These calculated values have been blurred a little, so none is exact.

The value we adopt for the approximate HSE06 E_bind (neutral defects, isolated defects minus complex) of Fe on Ga's site next to Zn on Ga's site in wurtzite GaN (P63mc) is about 0.60 eV.
With the approximate HSE06 functional, the E_bind (neutral defects, isolated defects minus complex) for the As-Si pair (AsGe–SiGe) in germanium works out to about 0.1 eV.
Approximate HSE06 | F on O's site next to La on Sr's site in tetragonal SrTiO3 (I4/mcm) (remark: sensitive to the host's soft mode; the perfect host can distort, which the reference lacks) | E_bind (neutral defects, isolated defects minus complex) | -0.25 eV
We consider the Cu-N pair (CuGa–NAs) in gallium monoarsenide, for which the approximate HSE06 E_bind (neutral defects, isolated defects minus complex) is -0.24 eV.
Within approximate HSE06, the E_bind (neutral defects, isolated defects minus complex) for the As-Sc pair (AsN–ScGa) in gallium mononitride comes to about -0.11 eV.
This section concerns the Ta-Y pair (TaHf–YHf) in ordered Hf0.5Zr0.5O2 (Pc, No. 7, long-range-ordered alloy), whose E_bind (neutral defects, isolated defects minus complex) in approximate HSE06 is about 4.38 eV.
In the approximate HSE06 description of Sc on Hf's site next to a vacancy of O in monoclinic HfO2 (P21/c), the E_bind (neutral defects, isolated defects minus complex) is about 3.66 eV.
Within approximate HSE06, the E_bind (neutral defects, isolated defects minus complex) for the Y-vacancy pair (YAl–VO) in α-aluminium oxide (R-3c, No. 167) comes to 0.84 eV.
The predicted E_bind (neutral defects, isolated defects minus complex) for the Ti-Zn pair (TiAl–ZnAl) in corundum (aluminium oxide), using approximate HSE06, is 4.03 eV.
With exchange and correlation described by approximate HSE06, the E_bind (neutral defects, isolated defects minus complex) for the La-Ta pair (LaZr–TaZr) in monoclinic zirconium oxide (P21/c, No. 14) is 4.4 eV.
In approximate HSE06, the E_bind (neutral defects, isolated defects minus complex) associated with F on N's site next to interstitial H in wurtzite GaN (P63mc) is about 2.19 eV.
The E_bind (neutral defects, isolated defects minus complex) obtained with approximate HSE06 for the Al-vacancy pair (AlLa–VO) in hexagonal lanthanum(III) oxide (P-3m1, No. 164) is about 0.2 eV.
Entry for the Mg-vacancy pair (MgSi–VO) in α-quartz silicon(IV) oxide (remark: the host may rearrange around Mg_Si(0)): approximate HSE06 E_bind (neutral defects, isolated defects minus complex) = 5.3 eV.
Turning to F on O's site next to In on Ga's site in beta-Ga2O3 (C2/m), the approximate HSE06 E_bind (neutral defects, isolated defects minus complex) amounts to -0.2 eV.
